a-Ge₂₆S₃₂Sb₁₈Se₂₄
functional: an ML model of a learned potential
density: 4.1 g/cm³